Estimated by a model fitted to DFT

I41md TaP(001) on Im-3m Mo(100) was studied in ML-r²SCAN+rVV10, where its work of separation per unit area equals 4.83 J m-2.
cubic Bi12SiO20(110)/trigonal CaMg2N2(10-11) was studied in ML-r²SCAN+rVV10, where its work of separation per unit area equals 1.2 J m-2.
Within ML-r²SCAN+rVV10, hexagonal NiSb(0001)/hexagonal CuS(0001) is found to have a work of separation per unit area of 3.02 J m-2.
Within ML-r²SCAN+rVV10, cubic Yb(111)/orthorhombic Ca3GeO(110) (remark: this method failed a lab check: work of separation) is found to have a work of separation per unit area of 1.32 J m-2.
YTaO4(010) covered by Ni(001) was studied in ML-r²SCAN+rVV10 (remark: this method failed a lab check: a work of adhesion's change between two substrates), where its interface separation energy equals 1.14 J m-2.
tetragonal Nb3B2(110)/tetragonal TiSb2(110) was studied in ML-r²SCAN+rVV10, where its work of separation per unit area equals 3 J m-2.
Pm-3n Cr3Si(111) on P-3m1 TiTe2(0001) was studied in ML-r²SCAN+rVV10, where its work of separation per unit area equals 2.12 J m-2.
monoclinic Nb6C5(021)/cubic Au(110) was studied in ML-r²SCAN+rVV10, where its work of separation per unit area equals 2.76 J m-2.